Estimated by a model fitted to DFT

{"formula": "α-Ga(100) grown on trigonal calcium iodide (0001)", "xc": "ML-r²SCAN+rVV10", "remark": "this method failed a lab check: work of separation", "work per unit area to separate the interface into two free surfaces [J/m2]": 0.3}
{"formula": "cubic barium zirconate (100) grown on marcasite-type osmium diantimonide (101)", "xc": "ML-r²SCAN+rVV10", "work per unit area to separate the interface into two free surfaces [J/m2]": 1.2}
{"formula": "cubic copper(I) iodide (100) grown on orthorhombic Bi2TeO6(110)", "xc": "ML-r²SCAN+rVV10", "work per unit area to separate the interface into two free surfaces [J/m2]": 0.6}
{"formula": "P4/mmm TiAlN2(001) [rock salt (100)] on R-3m NaHoS2(0001)", "xc": "ML-r²SCAN+rVV10", "remark": "this method failed a lab check: work of separation", "work per unit area to separate the interface into two free surfaces [J/m2]": 0.7}
{"formula": "tetragonal Nb3Si2(100) grown on face-centered cubic platinum(100)", "xc": "ML-r²SCAN+rVV10", "work per unit area to separate the interface into two free surfaces [J/m2]": 5.6}
{"formula": "D0a Cu3Al(001) grown on bct indium(101)", "xc": "ML-r²SCAN+rVV10", "work per unit area to separate the interface into two free surfaces [J/m2]": 1.8}
{"formula": "F-43m BP(110) on P21/c Ca3WO6(10-1)", "xc": "ML-r²SCAN+rVV10", "work per unit area to separate the interface into two free surfaces [J/m2]": 1.8}
{"formula": "C49 zirconium disilicide (010) grown on α-Co2Si(001)", "xc": "ML-r²SCAN+rVV10", "work per unit area to separate the interface into two free surfaces [J/m2]": 4.6}
{"formula": "tetragonal Nb4O5(100) grown on trigonal magnesium bromide (0001)", "xc": "ML-r²SCAN+rVV10", "remark": "this method failed a lab check: work of separation", "work per unit area to separate the interface into two free surfaces [J/m2]": 0.5}
{"formula": "L12 ScRh3(111) grown on tetragonal La2Pd2O5(110)", "xc": "ML-r²SCAN+rVV10", "remark": "this method failed a lab check: work of separation", "work per unit area to separate the interface into two free surfaces [J/m2]": 2.1}
{"formula": "AgMg(110)/silicon nitride (0001) (β-silicon nitride structure)", "xc": "ML-r²SCAN+rVV10", "remark": "this method failed its lab check", "reversible work per unit area to separate the interface into two free surfaces [J/m2]": 1.7}
{"formula": "Pm-3n Mo3Si(110) on Pm-3m Ni3Si(110)", "xc": "ML-r²SCAN+rVV10", "work per unit area to separate the interface into two free surfaces [J/m2]": 6.1}
{"formula": "rutile-type iridium oxide (100) grown on hexagonal boron nitride (0001)", "xc": "ML-r²SCAN+rVV10", "remark": "this method failed a lab check: work of separation", "work per unit area to separate the interface into two free surfaces [J/m2]": 0.4}
{"formula": "Pnma ZrPtGe(100) on Fd-3m C(110)", "xc": "ML-r²SCAN+rVV10", "remark": "this method failed a lab check: work of separation", "work per unit area to separate the interface into two free surfaces [J/m2]": 4.7}
{"formula": "tetragonal Ba2TiSi2O8(100) grown on tetragonal silver gallium sulfide (110)", "xc": "ML-r²SCAN+rVV10", "work per unit area to separate the interface into two free surfaces [J/m2]": 0.7}
{"formula": "platinum(111)/TaN-ended ditantalum nitride (−12−11) (ε-Fe2N type)", "xc": "ML-r²SCAN+rVV10", "remark": "this method has passed no lab check, and failed one on pairs that react", "reversible work per unit area to separate the interface into two free surfaces [J/m2]": 5}
{"formula": "orthorhombic Pd7Se4(010) grown on monoclinic scandium niobate (010)", "xc": "ML-r²SCAN+rVV10", "remark": "this method failed a lab check: work of separation", "work per unit area to separate the interface into two free surfaces [J/m2]": 0.8}
{"formula": "body-centered cubic vanadium(110) grown on MoSi2-type OsAl2(110)", "xc": "ML-r²SCAN+rVV10", "remark": "this method failed a lab check: work of separation", "work per unit area to separate the interface into two free surfaces [J/m2]": 4.7}
{"formula": "K(110) on NaTaO3(001) (orthorhombic perovskite structure)", "xc": "ML-r²SCAN+rVV10", "remark": "this method failed a lab check: a work of adhesion's change between two substrates", "reversible work per unit area to separate the interface into two free surfaces [J/m2]": 0.8}
{"formula": "Ti(0001) on La2SiO5(−101) (X1 oxyorthosilicate structure)", "xc": "ML-r²SCAN+rVV10", "remark": "this method failed a lab check: a work of adhesion's change between two substrates", "reversible work per unit area to separate the interface into two free surfaces [J/m2]": 1.7}
{"formula": "Fm-3m Rh(100) on P-3m1 Co2AlSi2(01-11)", "xc": "ML-r²SCAN+rVV10", "work per unit area to separate the interface into two free surfaces [J/m2]": 5.2}
{"formula": "tetragonal niobium arsenide (101) grown on hexagonal tungsten mononitride (10-10)", "xc": "ML-r²SCAN+rVV10", "work per unit area to separate the interface into two free surfaces [J/m2]": 1.8}
{"formula": "P63/mmc Co(10-10) on Fm-3m NaBr(110)", "xc": "ML-r²SCAN+rVV10", "remark": "this method failed a lab check: work of separation", "work per unit area to separate the interface into two free surfaces [J/m2]": 0.8}
{"formula": "CrB-type nickel monoboride (111) grown on orthorhombic CsS(101)", "xc": "ML-r²SCAN+rVV10", "remark": "this method failed a lab check: work of separation", "work per unit area to separate the interface into two free surfaces [J/m2]": 0.4}
{"formula": "hexagonal vanadium diboride (10-12) grown on orthorhombic calcium bromide (010)", "xc": "ML-r²SCAN+rVV10", "remark": "this method failed a lab check: work of separation", "work per unit area to separate the interface into two free surfaces [J/m2]": 1.1}
{"formula": "orthorhombic sodium pentasulfide (110) grown on tetragonal AlGaAs2(100) [zincblende (110)]", "xc": "ML-r²SCAN+rVV10", "work per unit area to separate the interface into two free surfaces [J/m2]": 0.7}
{"formula": "chromium(110)/carbon(0001) (graphite structure)", "xc": "ML-r²SCAN+rVV10", "remark": "this method failed its lab check", "reversible work per unit area to separate the interface into two free surfaces [J/m2]": 1.1}
{"formula": "face-centered cubic rhodium(100) grown on hexagonal KSnAs(10-10)", "xc": "ML-r²SCAN+rVV10", "remark": "this method failed a lab check: work of separation", "work per unit area to separate the interface into two free surfaces [J/m2]": 2.3}
{"formula": "cubic YNiBi(100) grown on trirutile zinc antimonate (100)", "xc": "ML-r²SCAN+rVV10", "work per unit area to separate the interface into two free surfaces [J/m2]": 2.5}
{"formula": "CuAu-I-type platinum manganese (001) grown on cubic potassium chloride (100)", "xc": "ML-r²SCAN+rVV10", "remark": "this method failed a lab check: work of separation", "work per unit area to separate the interface into two free surfaces [J/m2]": 0.5}
{"formula": "indium monoselenide (0001) (P63/mmc) grown on cubic zinc ferrite (111)", "xc": "ML-r²SCAN+rVV10", "work per unit area to separate the interface into two free surfaces [J/m2]": 0.4}
{"formula": "orthorhombic BaPd(010) grown on orthorhombic V6Si5(110)", "xc": "ML-r²SCAN+rVV10", "work per unit area to separate the interface into two free surfaces [J/m2]": 2}